Estimated by a model fitted to DFT

According to ML-estimated HSE06, one N atom in an interstitial position directly beside K at a site normally held by Ga in zinc-blende GaAs (remark: shallow levels aren't counted) has a transition level below conduction band (-1/-2) of 0.25 eV.

According to ML-estimated HSE06, the Ga_C-Mg_Si complex in 4H-SiC in P63mc (remark: shallow levels aren't counted) has a ε(+1/0) measured down from the conduction band edge of 2.41 eV.

At the estimated HSE06 level, the nearest-neighbour pair of a single Fe interstitial and one Ba atom in place of a host Ge atom in germanium (remark: shallow levels aren't counted) shows a transition level below conduction band (0/-1) of 0.16 eV.

According to ML-estimated HSE06, a nearest-neighbor pair of a Fe atom at an interstitial site and Sc at a Ga site in wurtzite GaN (remark: shallow levels aren't counted) has a distance of the +3/+2 level below the conduction band of 3.05 eV.

At the ML-HSE06 level, one Be atom in place of a host Hf atom and the Cu_i defect side by side in monoclinic HfO2 (remark: shallow levels aren't counted) shows a transition level below conduction band (+2/+1) of 5.14 eV.

According to ML-HSE06, an interstitial H atom directly beside Re substituting for Ga in beta-Ga2O3 (remark: shallow levels aren't counted) has a +3/+2 thermodynamic level below the CBM of 2.03 eV.

At the estimated HSE06 level, the B_Si-C_N pair in beta-Si3N4 in P63/m (remark: shallow levels aren't counted) shows a ε(+2/+1) measured down from the conduction band edge of 5.67 eV.

At the ML-predicted HSE06 level, a nearest-neighbor pair of a Cu atom occupying a C site and Al substituting for C in diamond (C) (remark: shallow levels aren't counted) shows a -1/-2 thermodynamic level below the CBM of 2.17 eV.

According to estimated HSE06, a complex of one Cl atom in an interstitial position and one Fe atom in place of a host B atom at nearest-neighbour separation in hexagonal BN (remark: shallow levels aren't counted) has a +1/0 thermodynamic level below the CBM of 3.85 eV.

According to surrogate HSE06, a C_Al substitution next to a K_i interstitial in α-Al2O3 (remark: shallow levels aren't counted) has a distance of the -1/-2 level below the conduction band of 2.48 eV.

At the surrogate HSE06 level, Ag on the Zr sublattice immediately neighbouring the Cd_Hf substitutional defect in Hf0.5Zr0.5O2 in hafnia's polar orthorhombic form, with Hf and Zr in alternate (001) planes (remark: shallow levels aren't counted) shows a -3/-4 thermodynamic level below the CBM of 3.62 eV.